ML estimates for known or invented materials (not simulated directly).

crystal & symmetry & method & plasma frequency [eV] \\
\hline
MgScGe2N4 & No. 74 & ML-r2SCAN & 3.69 \\